Predictions of a model fitted to DFT for possibly hypothetical materials (not first-principles results).

Crystal; Theory; Remark; Material density [g/cc]
amorphous Zn71Ge17W12 oxide; ML-r2SCAN+rVV10; a learned potential made the glass; 5.7
melt-quenched amorphous Ti0.52La0.39Ta0.09Ox; ML-r2SCAN+rVV10; a learned potential made the glass; 5.4